* Bi2InSe4I in Cmcm: ML-r2SCAN+rVV10 predicted gap slope with log volume -0.04 eV
* (NH4)4(HTeOF3)(HTeSeO5F3)(SeO4) in P1: ML-r2SCAN+rVV10 distance to the next conduction band 0.24 eV
* monoclinic La₃PdBi₃ in C2/m: ML-HSE predicted band gap with spin-orbit coupling 0.00 eV
* triclinic Co₂MnTi₃(PO₄)₆ in P1: ML-r2SCAN+U Debye temperature 575 K